VMnMgF6 (100) surface in P2_1/c, from the bulk band edges by ML-HSE06 -> valence band maximum below the vacuum level 5.50 eV